Estimated by a model fitted to DFT

Immm Li2PdO2(001) on Cmce LaOS(110) by ML-estimated r2SCAN+rVV10 → work of separation 1.03 J/m²
Na(100)/NaInSe2(10-14) junction by ML-estimated r2SCAN+rVV10 (remark: this method failed a lab check: work of separation) → work of separation 0.69 J/m²
CoGa3(111)/ZnTiO3(0001) junction by ML-estimated r2SCAN+rVV10 (remark: this method failed a lab check: work of separation) → work of separation 1.24 J/m²
K3As(0001)/CdF2(111) junction by ML-estimated r2SCAN+rVV10 → work of separation 0.72 J/m²
Sr2In2O5(100)/AgCoO2(10-10) junction by ML-estimated r2SCAN+rVV10 → work of separation 1.35 J/m²
FeNi3(111)/SrMg2As2(0001) junction by ML-estimated r2SCAN+rVV10 (remark: this method failed a lab check: work of separation) → work of separation 1.63 J/m²
cubic TaN(100)/ZrSi2(010) junction by ML-estimated r2SCAN+rVV10 → work of separation 2.92 J/m²
F-43m InAs(100) on F-43m TiPtSn(100) by ML-estimated r2SCAN+rVV10 → work of separation 2.38 J/m²
ZrSi(010)/Pb2ZrTiO6(110) [perovskite (100)] junction by ML-estimated r2SCAN+rVV10 (remark: this method failed a lab check: work of separation) → work of separation 1.15 J/m²
SnNb2O6(100)/InGaN2(010) [wurtzite (10-10)] junction by ML-estimated r2SCAN+rVV10 → work of separation 1.03 J/m²
RbDyO2(0001)/Cs2GeF6(110) junction by ML-estimated r2SCAN+rVV10 → work of separation 0.29 J/m²
R-3m PtCoO2(01-12) on P4mm BaTiO3(110) by ML-estimated r2SCAN+rVV10 (remark: this method failed a lab check: work of separation) → work of separation 0.97 J/m²
Bi(0001) on V-ended V3Si(001) (A15 structure) by ML-estimated r2SCAN+rVV10 (remark: this method has passed no lab check, and failed one on pairs that react) → work of separation 1.78 J/m²
Th2N2Te(103)/FeGa3(101) junction by ML-estimated r2SCAN+rVV10 → work of separation 1.44 J/m²
Zr3AlN(021)/TaNi3(001) junction by ML-estimated r2SCAN+rVV10 → work of separation 4.39 J/m²
DyCl3(010)/Pb2O3(10-1) junction by ML-estimated r2SCAN+rVV10 → work of separation 0.3 J/m²
Pmc21 InGaN2(010) [wurtzite (10-10)] on Pna21 ZnGeN2(010) by ML-estimated r2SCAN+rVV10 → work of separation 2.04 J/m²
ZrB12(100)/ErMg(110) junction by ML-estimated r2SCAN+rVV10 → work of separation 3.62 J/m²
PtSi(011)/BeSiN2(100) junction by ML-estimated r2SCAN+rVV10 (remark: this method failed a lab check: work of separation) → work of separation 2.31 J/m²
ZnTe(111)A/SnTe(111) junction by ML-estimated r2SCAN+rVV10 → work of separation 0.49 J/m²
Fm-3m AcH2(111) on C2/m Nb6C5(11-1) by ML-estimated r2SCAN+rVV10 → work of separation 2.14 J/m²
Sr(111) bonded to CaMoO4(112) by ML-estimated r2SCAN+rVV10 (remark: this method failed a lab check: a work of adhesion's change between two substrates) → work of separation 1.22 J/m²
MgO(100)/BaHCl(001) junction by ML-estimated r2SCAN+rVV10 → work of separation 0.34 J/m²
Sn(101)/WTe2(001) junction by ML-estimated r2SCAN+rVV10 → work of separation 0.39 J/m²